Approximate values from a learned model for materials that may not exist (not first-principles results).

[ML-r2SCAN with HSE06 band edges] Na2PtSe2 in Cmc21, Na on Pt's site, in the growth that favours it most (remark: further charges may be stable): formation energy with the Fermi level at midgap = 0.5 eV
[ML-r2SCAN] intermetallic VFe4Ir in C2/m: resistivity ρ at 300 K = 16 μΩ·cm
[ML-evGW0] CuSrSbS3 in P21/m: estimated Eg = 1.6 eV
[ML-r2SCAN with hybrid band edges] a-Sc0.9Hf0.1O1.55/InGaP2 (remark: a learned potential made the glass; this method failed a lab check): conduction band offset (barrier for electrons) = 1.9 eV
[ML-r2SCAN+U and HSE06] CuPtCrO4 (copper platinum chromium oxide) in P4122: low-frequency dielectric constant = 13
[ML-r2SCAN] La3BaSbSi3O13 in P21: electron band mass = 4 mₑ
[ML-r2SCAN] intermetallic LaGa in Pm-3m: resistivity ρ at 300 K = 51 μΩ·cm
[ML-r2SCAN+rVV10] amorphous La7S91Si2 (remark: a learned potential made the glass): elastic modulus = 12 GPa
[ML-r2SCAN] Ga12CuGe3 (gallium copper germanide) in Cmmm: estimated Eg = 0.0 eV
[an ML model of a dielectric-dependent hybrid + SOC] junction between SrZr0.5Ti0.5O3 and SrZrO3, pseudomorphic on SrTiO3(001) (remark: this method failed a lab check): valence band offset ΔEv (positive if lower in the second layer) = 0.3 eV
[ML-r2SCAN] AgScSeS in Cc: bulk modulus K = 65 GPa
[ML-r2SCAN] intermetallic ZrLi2(01-12) in R-3c: work function φ = 3.1 eV
[ML-r2SCAN+rVV10] 1L MoSe2/Ag(100) interface: unrelaxed work of separation W_sep = 0.8 J/m²
[ML-r2SCAN+rVV10 with HSE06 band edges] tetragonal ZrO2(001) on an orthorhombic CoAsS(010) substrate: valence band offset ΔEv (positive if lower in the substrate) = -2.6 eV
[ML-r2SCAN] AuRh14O36 in Immm: formation energy per atom = -0.7 eV/atom
[ML-r2SCAN] La-doped W at 700 K: grain-boundary segregation free energy ΔG_seg = -2.7 eV